Crystal  Symmetry  Case  Method  Remark  Result
Al$_2$Mo$_6$W$_6$Se$_3$  Pm  -  ML-DFT-r2SCAN  -  bulk modulus B$_0$ 117 GPa
Fr$_{10}$InBiO$_8$  Aea2  -  ML-r2SCAN+U  -  hole eff. mass 5.6 m0
Cs$_6$Li$_{12}$PrMnO$_{13}$  I4/mmm  -  ML-DFT-r2SCAN  without LO-TO splitting  highest Γ-point phonon frequency 676 cm⁻¹
PdCu2  C2/m  (010) surface  ML-RPBE  -  energy of adsorption of H$_2$O (GGA-RPBE) -0.07 eV
monolayer BiOBr on graphite  -  -  ML-r2SCAN+rVV10 with HSE06 band edges  this method failed a lab check  n-SBH -0.17 eV
MnPtSbS6  Pc  -  ML-r2SCAN+U  -  bulk modulus B$_0$ 37.4 GPa
Ti2C  R-3m  -  ML-r2SCAN+rVV10  -  bulk modulus B$_0$ 147 GPa
Ba$_2$Zn$_2$O$_2$SeS  P3m1  -  ML-DFT-r2SCAN  -  static ε$_r$ 11.6